# Approximate values from a learned model (not calculations)

- Ru [P63/mmc], dilute Sc solute: ML-r2SCAN E_sol relative to the pure solute element -0.11 eV